Surrogate-model predictions

Crystal	Functional	Remark	Interfacial work of separation [J/m^2]
hexagonal Hf(10-10)/fcc Pd(100) stack	ML-r2SCAN+rVV10	-	5.62
tetragonal ZrS(001)/wolframite InNbO4(110) stack	ML-r2SCAN+rVV10	this method failed a lab check: work of separation	1.16
tetragonal Ti4O5(100)/orthorhombic CaCl2(100) stack	ML-r2SCAN+rVV10	this method failed a lab check: work of separation	1.07
orthorhombic Nb2C(100)/orthorhombic SrCO3(001) stack	ML-r2SCAN+rVV10	this method failed a lab check: work of separation	1.92
P63/mmc Tm(10-10) on Ibam Ba2ZnBi2(010)	ML-r2SCAN+rVV10	this method failed a lab check: work of separation	1.19
Cmcm YSi(111) on F-43m CdS(110)	ML-r2SCAN+rVV10	this method failed a lab check: work of separation	1.21
Pt(001)–TaN-terminated ε-TaN-structured TaN(11−21) interface	ML-r2SCAN+rVV10	this method has passed no lab check, and failed one on pairs that react	4.02
fcc Co(100)/trigonal BaSb2O6(10-12) stack	ML-r2SCAN+rVV10	this method failed a lab check: work of separation	1.68